Estimated by a model fitted to DFT

* A15 Cr3Si(100)/rutile IrO2(101) interface: ML-r2SCAN+rVV10 ideal work of separation (W_sep) 4.14 J/m2
* tetragonal Hf5Te4(110)/rhombohedral NiS(11-20) interface: ML-r2SCAN+rVV10 ideal work of separation (W_sep) 1.51 J/m2
* Fddd TiSi2(010) on Pm-3m YPd3(100): ML-r2SCAN+rVV10 ideal work of separation (W_sep) 3.59 J/m2
* cubic Laves phase HfMo2(100)/PuBr3-type DyCl3(001) interface: ML-r2SCAN+rVV10 (remark: this method failed a lab check: work of separation) ideal work of separation (W_sep) 1.31 J/m2
* hexagonal WC(10-10)/rutile RuO2(100) interface: ML-r2SCAN+rVV10 ideal work of separation (W_sep) 2.54 J/m2
* I4/mmm SrGa4(101) on Pnma SrNbO3(010): ML-r2SCAN+rVV10 ideal work of separation (W_sep) 1.41 J/m2
* AlB2-type YSi2(10-10)/rhombohedral BiI3(01-12) interface: ML-r2SCAN+rVV10 (remark: this method failed a lab check: work of separation) ideal work of separation (W_sep) 0.46 J/m2
* R-3m HgIn(01-12) on Fm-3m NaCl(100): ML-r2SCAN+rVV10 (remark: this method failed a lab check: work of separation) ideal work of separation (W_sep) 0.28 J/m2
* SiO2(110) (rutile type) with a CuPd(110) overlayer: ML-r2SCAN+rVV10 (remark: this method failed a lab check: a work of adhesion's change between two substrates) separation work 0.81 J/m2
* I41md NbP(101) on P63/mmc Tl(10-10): ML-r2SCAN+rVV10 ideal work of separation (W_sep) 1.48 J/m2
* rhombohedral Sr2NBr(0001)/orthorhombic InVO4(010) interface: ML-r2SCAN+rVV10 ideal work of separation (W_sep) 1.04 J/m2
* α-MoB-structured WB(112) with a Re(0001) overlayer: ML-r2SCAN+rVV10 (remark: this method has passed no lab check, and failed one on pairs that react) separation work 4.99 J/m2
* cubic GeTe(100)/chalcopyrite MgGeAs2(001) interface: ML-r2SCAN+rVV10 ideal work of separation (W_sep) 0.83 J/m2
* orthorhombic BaCl2(001)/orthorhombic Si2N2O(110) interface: ML-r2SCAN+rVV10 ideal work of separation (W_sep) 0.72 J/m2
* cubic LaCd(100)/hexagonal LaCu2(10-10) interface: ML-r2SCAN+rVV10 ideal work of separation (W_sep) 2.63 J/m2
* cubic ScSb(100)/tetragonal BPO4(100) interface: ML-r2SCAN+rVV10 (remark: this method failed a lab check: work of separation) ideal work of separation (W_sep) 0.45 J/m2
* L12 HfIr3(100)/chalcopyrite-type CuPN2(101) interface: ML-r2SCAN+rVV10 (remark: this method failed a lab check: work of separation) ideal work of separation (W_sep) 3.58 J/m2
* β-NaFeO2-structured LiGaO2(010) with a Ce(111) overlayer: ML-r2SCAN+rVV10 (remark: this method failed a lab check: a work of adhesion's change between two substrates) separation work 2.24 J/m2
* rhombohedral NaLuS2(0001)/orthorhombic Ta3N5(001) interface: ML-r2SCAN+rVV10 ideal work of separation (W_sep) 1.05 J/m2
* cubic MgAu(100)/hexagonal NaO(10-10) interface: ML-r2SCAN+rVV10 (remark: this method failed a lab check: work of separation) ideal work of separation (W_sep) 2.01 J/m2
* hexagonal Zn(0001)/hexagonal TaSi2(10-11) interface: ML-r2SCAN+rVV10 ideal work of separation (W_sep) 2.09 J/m2
* cubic RbF(100)/orthorhombic BaZnOS(010) interface: ML-r2SCAN+rVV10 ideal work of separation (W_sep) 0.35 J/m2
* tetragonal Nb5Ge3(110)/rock-salt TbN(100) interface: ML-r2SCAN+rVV10 (remark: this method failed a lab check: work of separation) ideal work of separation (W_sep) 2.75 J/m2
* tetragonal BaNb4O6(001)/hexagonal NbB2(10-11) interface: ML-r2SCAN+rVV10 ideal work of separation (W_sep) 1.53 J/m2
* Pnma BaCu2Se2(101) on P-62m CaAgAs(10-10): ML-r2SCAN+rVV10 ideal work of separation (W_sep) 1.54 J/m2
* orthorhombic CuSbS2(001)/cubic BaZrO3(100) interface: ML-r2SCAN+rVV10 ideal work of separation (W_sep) 0.7 J/m2
* tetragonal TiGa3(001)/face-centered cubic Ag(100) interface: ML-r2SCAN+rVV10 ideal work of separation (W_sep) 2.18 J/m2
* hcp Lu(0001)/orthorhombic BaI2(001) interface: ML-r2SCAN+rVV10 (remark: this method failed a lab check: work of separation) ideal work of separation (W_sep) 0.88 J/m2
* orthorhombic BiTi8O7(010)/orthorhombic TcP3(100) interface: ML-r2SCAN+rVV10 (remark: this method failed a lab check: work of separation) ideal work of separation (W_sep) 1.83 J/m2
* α-Th(100)/cubic BaSnO3(100) interface: ML-r2SCAN+rVV10 (remark: this method failed a lab check: work of separation) ideal work of separation (W_sep) 3.08 J/m2
* ZrO2(111) (baddeleyite type) with a Ce(001) overlayer: ML-r2SCAN+rVV10 (remark: this method failed a lab check: a work of adhesion's change between two substrates) separation work 1.81 J/m2
* I41/amd Sn(100) on P-4m2 InGaSb2(100) [zincblende (110)]: ML-r2SCAN+rVV10 (remark: this method failed a lab check: work of separation) ideal work of separation (W_sep) 0.78 J/m2